Surrogate-model predictions

According to surrogate r²SCAN+rVV10, a Ti$_{2}$GaC(0001) [P6$_{3}$/mmc]/tungsten disilicide (001) [I4/mmm] junction has a work of separation W$_{sep}$ of 4.68 J/m2.
At the surrogate r²SCAN+rVV10 level, Im-3m Cs(110) on I4/mmm Ba4As2O(001) (remark: this method failed a lab check: work of separation) shows a work of separation W$_{sep}$ of 0.34 J/m2.
At the surrogate r²SCAN+rVV10 level, a rhodium monotelluride (10$\bar{1}$0) [P6$_{3}$/mmc]/calcium selenide (100) [Fm$\bar{3}$m] junction (remark: this method failed a lab check: work of separation) shows a work of separation W$_{sep}$ of 0.3 J/m2.
According to surrogate r²SCAN+rVV10, a Ti$_{3}$O(10$\bar{1}$0) [P$\bar{3}$1c]/nickel disilicide (110) [Fm$\bar{3}$m] junction has a work of separation W$_{sep}$ of 3.03 J/m2.
According to surrogate r²SCAN+rVV10, P63/mmc MgMoN2(10-10) on C2/c CaAl4O7(100) has a work of separation W$_{sep}$ of 1.16 J/m2.
According to surrogate r²SCAN+rVV10, a NdGa$_{2}$(10$\bar{1}$2) [P6/mmm]/Ti$_{3}$InN(100) [Pm$\bar{3}$m] junction has a work of separation W$_{sep}$ of 2.7 J/m2.
At the surrogate r²SCAN+rVV10 level, I4/mmm In(101) on Pnma SrZrO3(010) (remark: this method failed a lab check: work of separation) shows a work of separation W$_{sep}$ of 0.71 J/m2.
At the surrogate r²SCAN+rVV10 level, a potassium(111) [Im$\bar{3}$m]/CuAu(101) [P4/mmm] junction shows a work of separation W$_{sep}$ of 1.27 J/m2.
At the surrogate r²SCAN+rVV10 level, a titanium aluminide (101) [P4/mmm]/tin(110) [I4$_{1}$/amd] junction shows a work of separation W$_{sep}$ of 2.02 J/m2.
According to surrogate r²SCAN+rVV10, a LaZn$_{5}$(0001) [P6/mmm]/CaZn$_{2}$P$_{2}$(0001) [P$\bar{3}$m1] junction (remark: this method failed a lab check: work of separation) has a work of separation W$_{sep}$ of 1.36 J/m2.
According to surrogate r²SCAN+rVV10, a TiW(111) [Fd$\bar{3}$m] [bcc (111)]/yttrium monosilicide (001) [Cmcm] junction has a work of separation W$_{sep}$ of 3.04 J/m2.
According to surrogate r²SCAN+rVV10, a LaMg(110) [Pm$\bar{3}$m]/potassium peroxide (110) [Cmce] junction (remark: this method failed a lab check: work of separation) has a work of separation W$_{sep}$ of 0.84 J/m2.
According to surrogate r²SCAN+rVV10, a calcium sulfide (100) [Fm$\bar{3}$m]/lanthanum fluorosulfide (101) [P4/nmm] junction has a work of separation W$_{sep}$ of 0.94 J/m2.
At the surrogate r²SCAN+rVV10 level, Cu$_{3}$Au(111)/vanadium disilicide (0001) (remark: this method has passed no lab check, and failed one on pairs that react) shows a work of separation W$_{sep}$ of 3.13 J/m2.
At the surrogate r²SCAN+rVV10 level, a zinc(0001) [P6$_{3}$/mmc]/V$_{3}$S(100) [I$\bar{4}$2m] junction shows a work of separation W$_{sep}$ of 2.33 J/m2.
At the surrogate r²SCAN+rVV10 level, a lanthanum oxyorthosilicate (100) [P2$_{1}$/c]/zirconia(100) [Pca2$_{1}$] junction shows a work of separation W$_{sep}$ of 1.53 J/m2.